Machine-learning estimates, not calculations

According to surrogate r2SCAN+rVV10, a film of CuAu(101) on platinum silicide (111) (remark: this method has passed no lab check, and failed one on pairs that react) has an ideal work of separation (W$_{sep}$) of 2.26 J/m².
According to surrogate r2SCAN+rVV10, rhombohedral molybdenum diboride (01$\bar{1}$2)/cubic V$_3$Sn(111) has a separation work of 5.3 J/m².